Rough figures, taken from calculations and perturbed at random

{"compound": "zincite (zinc oxide)", "system": "S(O)–Zn(i)", "method": "approximate HSE06", "pair binding energy (energy cost of separating the pair) for neutral pair from neutral constituents [eV]": 0.01}
{"compound": "diamond cubic Si", "space_group": "Fd-3m", "system": "Ga on Si's site next to interstitial Fe", "method": "approximate HSE06", "pair binding energy (energy cost of separating the pair) for Ga(Si)′ + Fe(i)^• + h⁺ → (Ga(Si)–Fe(i))^• [eV]": 0.65}
{"compound": "monoclinic hafnium oxide", "system": "F(O)–Nb(Hf)", "method": "approximate HSE06", "remark": "some electrons of F_O–Nb_Hf(-3) may be the host's own", "pair binding energy (energy cost of separating the pair) for F(O)′ + Nb(Hf)′ + e⁻ → (F(O)–Nb(Hf))′′′ [eV]": 0.73}
{"compound": "alpha-alumina", "system": "N(O)–Zr(Al)", "method": "approximate HSE06", "pair binding energy (energy cost of separating the pair) for N(O)^• + Zr(Al)^• → (N(O)–Zr(Al))^•• [eV]": -0.1}
{"compound": "wurtzite gallium nitride", "system": "Be(Ga)–Va(Ga)", "method": "approximate HSE06", "remark": "Be_Ga–v_Ga can rearrange into a lower defect", "pair binding energy (energy cost of separating the pair) for Be(Ga)′ + Va(Ga)^× → (Be(Ga)–Va(Ga))′ [eV]": 0.15}
{"compound": "zinc-blende gallium arsenide", "space_group": "F-43m", "system": "Se(As)–Zn(Ga)", "method": "approximate HSE06", "pair binding energy (energy cost of separating the pair) for Se(As)^• + Zn(Ga)′ → (Se(As)–Zn(Ga))^× [eV]": 0.83}
{"compound": "monoclinic zirconia", "space_group": "P21/c", "system": "Si(Zr)–F(i)", "method": "approximate HSE06", "remark": "Si_Zr–F_i can rearrange into a lower defect; F_i can rearrange into a lower defect", "pair binding energy (energy cost of separating the pair) for Si(Zr)^× + F(i)′ → (Si(Zr)–F(i))′ [eV]": 1.07}
{"compound": "ordered Hf0.5Zr0.5O2", "space_group": "Pc", "system": "Al(Hf)–Si(Hf), modeled as an ordered alloy", "method": "approximate HSE06", "pair binding energy (energy cost of separating the pair) for neutral pair from neutral constituents [eV]": 0.75}
{"compound": "4H-silicon carbide", "space_group": "P63mc", "system": "B(Si)–C(Si)", "method": "approximate HSE06", "pair binding energy (energy cost of separating the pair) for B(Si)′ + C(Si)^× → (B(Si)–C(Si))′ [eV]": -0.33}